Machine-learning estimates, not calculations

estimated r2SCAN+rVV10 predicts that HfGe2(010)/La2GeI2(0001) (remark: this method failed a lab check: work of separation) has a work of separation of 0.57 J/m².
estimated r2SCAN+rVV10 gives Nb3Si(100)/Hf3AlN(021) a work of separation of 3.98 J/m².
estimated r2SCAN+rVV10 predicts that Sr(001) on RhSi(001) (FeSi structure) (remark: this method has passed no lab check, and failed one on pairs that react) has a work of separation of 2.06 J/m².
estimated r2SCAN+rVV10 gives Cd(0001) on Ti5Si3(10−10) (Mn5Si3 structure) (remark: this method has passed no lab check, and failed one on pairs that react) a work of separation of 1.68 J/m².
estimated r2SCAN+rVV10 predicts that ZnSnP2(110)/ThNiSn(110) has a work of separation of 1.86 J/m².
estimated r2SCAN+rVV10 predicts that YNi2(110)/ZrRh3(111) has a work of separation of 4.16 J/m².
estimated r2SCAN+rVV10 gives Zr3Al3C5(0001)/AgInSe2(103) (remark: this method failed a lab check: work of separation) a work of separation of 1.74 J/m².
estimated r2SCAN+rVV10 gives P4/mmm NbIr(101) on P-31m BaSb2O6(11-20) (remark: this method failed a lab check: work of separation) a work of separation of 2.81 J/m².
estimated r2SCAN+rVV10 predicts that TiAl(101)/Cu(111) has a work of separation of 3.48 J/m².
estimated r2SCAN+rVV10 gives Ta2B(001)/InGaO3(11-20) (remark: this method failed a lab check: work of separation) a work of separation of 3.34 J/m².
estimated r2SCAN+rVV10 predicts that NdAlO3(10-14)/GdAlO3(100) has a work of separation of 3.25 J/m².
estimated r2SCAN+rVV10 predicts that MoSi2(110) covered by Pt3Sn(111) (remark: this method has passed no lab check, and failed one on pairs that react) has a work of separation of 3.56 J/m².